Predictions of a model fitted to DFT for materials that may not exist (not first-principles results):

Crystal, Space group, System, Method, Remark, Result
a-Al₀.₅₁Y₀.₂₇Si₀.₂₂O₁.₆₁, -, -, ML-DFT-r2SCAN, a learned potential made the glass, E_form -3.3 eV per atom
Bi₄Te₃, No. 166, "Bi and Te on each other's sites, charge: 0", ML-r2SCAN+rVV10, -, antisite pair formation energy (nearby sites) 0.0 eV
HfNb₂Mo, No. 71, -, ML-DFT-r2SCAN, -, predicted band gap 0.0 eV
Y₆Ga₃₀RuPt₉, No. 12, (201̄) face, ML-DFT-r2SCAN, -, workfunction 4.2 eV
CaCuF4, I4/mcm, "(112) surface, from the bulk band edges", ML-DFT-HSE06, -, IP 9.3 eV
ScMnO₃, No. 62, -, ML-DFT-HSE06, -, ion-clamped dielectric constant 5.2
La₃As₆Se₄N, No. 160, -, ML-r2SCAN+rVV10, -, K_0 46 GPa
Y₄CTe₂Se, No. 10, (001) face, ML-RPBE, -, RPBE-calculated oxygen adsorption energy ΔE_O* -2.3 eV
Na₄Al₃BO₈, No. 115, -, ML-DFT-r2SCAN, -, ion-clamped dielectric constant 2.5
"film of α-CaF₂ (111) on cubic SiC₂N₄ (100), fit 4", -, -, ML-r2SCAN+rVV10, this method failed a lab check, W_sep 0.8 J m⁻²
film of rhombohedral BaSnF₆ (112̄0) on orthorhombic PdSe₂ (001), -, -, ML-r2SCAN+rVV10, this method failed a lab check, W_sep 0.2 J m⁻²
Re₅HN₄, No. 164, -, "ML-r2SCAN, from the Fermi surface", -, average unscreened plasma frequency 5.0 eV
Ta (110)/LaAlO₃ (112̄0) (rhombohedral perovskite structure), -, -, ML-r2SCAN+rVV10 with HSE06 band edges, -, n-type SBH 1.1 eV
Cd2TePt4Se, I-4, (110) surface, ML-r2SCAN+rVV10, -, surface formation energy 0.8 J m⁻²
a-Ga₀.₁₆Sb₀.₅₄Se₀.₃, -, -, ML-r2SCAN+rVV10, a learned potential made the glass, E_form -0.1 eV per atom
Ni4AlSi2, P21/m, (001) surface, an ML model of the study of adsorption in HSE06+D4 (starting from r2SCAN's structures), -, adsorption energy of hydrogen from HSE06 with the D4 dispersion correction -0.6 eV
MgCdTeSe, No. 160, "Li atom occupying a Mg lattice site, in the growth limit that most favours this defect", ML-r2SCAN+rVV10 with HSE06 band edges, further charges may be stable, defect formation energy at mid-gap -0.1 eV
As₅O₆(BO₃), No. 36, -, ML-r2SCAN+U, -, effective mass (holes) 6 m_0
PbLaO₂(NO₃), No. 8, -, ML-DFT-r2SCAN, -, ε_∞ (r2SCAN) 3.8
RbNaLi₂Be₂Si₂S₈, No. 81, temperature: 300, ML-r2SCAN+rVV10, -, "isotropic average of the lattice thermal conductivity tensor at 300 K without isotopic disorder (phonon Boltzmann equation, r2SCAN meta-GGA) 1.9 W/m·K"
CsYZn₂Cl₈, No. 148, -, ML-r2SCAN+rVV10, -, effective mass (holes) 7 m_0
Mg₂SnSiSb₄, No. 82, "N atom occupying a Sb lattice site, in the growth limit that most favours this defect", ML-r2SCAN with HSE06 band edges, further charges may be stable, defect formation energy at mid-gap 2.7 eV
K₄Ca(GeN₂)₃, No. 1, -, ML-DFT-r2SCAN, -, ΔE_f -0.4 eV per atom
PtSn₂ in contact with Ga₂AsSb (110), -, -, ML-DFT-r2SCAN, -, energy per unit interface area 0.6 J m⁻²
a-Si₀.₇₁K₀.₁₈B₀.₁₁O₁.₆₇, -, -, ML-r2SCAN+rVV10, a learned potential made the glass, E-modulus 43 GPa
"junction between Al₀.₅Ga₀.₅As₀.₂₅Sb₀.₇₅ and In₀.₆₈₇₅Ga₀.₃₁₂₅As₀.₆₂₅Sb₀.₃₇₅, pseudomorphic on InP(001)", -, -, ML-HSE06 with spin–orbit coupling, this method failed a lab check, VBO (first layer − the second layer) -0.1 eV
TiSi, P213, -, ML-DFT-r2SCAN, -, electrical resistivity at 300 K 33 μΩ cm
GdLiTe2, P-421m, (100) surface, ML-DFT-r2SCAN, -, surface formation energy 0.4 J m⁻²
Na₃AgO₂, No. 72, "Ag vacancy hopping, ion charge: 2, path: the easiest", ML-r2SCAN on a learned potential's paths, -, diffusion barrier 1.1 eV
"junction between Hg₀.₁₈₇₅Cd₀.₆₈₇₅Mg₀.₁₂₅Se and In₀.₁₂₅Al₀.₈₇₅As₀.₃₇₅P₀.₆₂₅, pseudomorphic on GaSb(110)", -, -, ML-HSE06 with spin–orbit coupling, this method failed a lab check, CBO (second layer − the first layer) 0.5 eV
crystalline ZrN on amorphous Al2O3 with 2 O/nm² between them, -, -, ML-DFT-r2SCAN, a learned potential made the glass; this method failed a lab check, metal gate effective work function 3.8 eV
SrTe (strontium telluride), No. 225, "(100) face, from the bulk band edges", ML-DFT-HSE06, -, IP 4.9 eV